formula	theory	predicted band gap Eg of the first layer [eV]
Hg0.0625Cd0.0625Mg0.875S/ZnS1−xSex (x = 0.625) interface on a (001) GaAs substrate	ML-HSE06 + SOC	3.73
In0.4375Ga0.5625P/Al0.125Ga0.875As on GaAs(110)	ML-HSE06 + SOC	1.97
AlxGa1−xSb (x = 0.875)/AlxGa1−xSb (x = 0.625) interface on a (001) GaAs substrate	ML-HSE06 + SOC	0.65
AlAs1−xPx (x = 0.125)/InxAl1−xP (x = 0.375) interface on a (110) GaAs substrate	ML-HSE06 + SOC	2.00
Si1−xGex (x = 0.25)/Si1−xSnx (x = 0.125) interface on a (110) Ge substrate	ML-HSE06 + SOC	0.86
ZnxCd1−xSe (x = 0.3125)/GaAs interface on a (001) GaAs substrate	ML-HSE06 + SOC	1.50
Zn0.4375Mg0.5625S0.875Se0.125/Si interface on a (001) InP substrate	ML-HSE06 + SOC	3.03
Si1−xGex (x = 0.28125)/Si0.125Ge0.75Sn0.125 interface on a (001) Si0.5Ge0.5 substrate	ML-HSE06 + SOC	0.89
ZnSe/InAs interface on a (110) GaSb substrate	ML-HSE06 + SOC	0.91
GaAs/In0.4375Al0.5Ga0.0625P interface on a (001) InP substrate	ML-HSE06 + SOC	0.65
In0.0625Al0.9375As0.875Sb0.125/ZnSe interface on a (001) GaAs substrate	ML-HSE06 + SOC	1.61
MgS/GaAs1−xPx (x = 0.5) interface on a (001) GaAs substrate	ML-HSE06 + SOC	4.51
HgxCd1−xS (x = 0.1875)/In0.1875Ga0.8125As0.9375Sb0.0625 interface on a (001) In0.75Ga0.25P substrate	ML-HSE06 + SOC	1.70
Hg0.375Cd0.625S0.3125Se0.6875/GaAs1−xSbx (x = 0.25) interface on a (001) AlAs0.25Sb0.75 substrate	ML-HSE06 + SOC	0.82
In0.6875Ga0.3125P/In0.3125Ga0.6875As0.3125Sb0.6875 on ZnTe(001)	ML-HSE06 + SOC	0.83
In0.4375Al0.375Ga0.1875P/In0.1875Al0.25Ga0.5625As0.75Sb0.25 interface on a (001) InP substrate	ML-HSE06 + SOC	1.70
Si1−xGex (x = 0.625)/In0.6875Ga0.3125As0.0625P0.9375 interface on a (001) GaAs substrate	ML-HSE06 + SOC	0.87
Ge1−xSnx (x = 0.125)/Ge1−xSnx (x = 0.09375) interface on a (001) Si substrate	ML-HSE06 + SOC	0.204
HgxZn1−xS (x = 0.3125)/Hg0.125Zn0.5625Cd0.1875Mg0.125Se interface on a (001) Zn0.875Cd0.125Se substrate	ML-HSE06 + SOC	1.88
CdS/GaAs1−xPx (x = 0.125) interface on a (001) InP substrate	ML-HSE06 + SOC	2.10
InxAl1−xP (x = 0.25)/In0.5625Ga0.4375As0.375P0.625 interface on a (110) Si substrate	ML-HSE06 + SOC	1.65
InxGa1−xN (x = 0.125)/CdxZn1−xO (x = 0.1875) interface on a (0001) Cd0.1875Zn0.8125O substrate	ML-HSE06 + SOC	2.53
GaSb/InxAl1−xSb (x = 0.4375) interface on a (001) CdS0.5Te0.5 substrate	ML-HSE06 + SOC	0.507
Al0.5Ga0.5As0.1875Sb0.8125/InxAl1−xSb (x = 0.4375) interface on a (001) InSb substrate	ML-HSE06 + SOC	0.270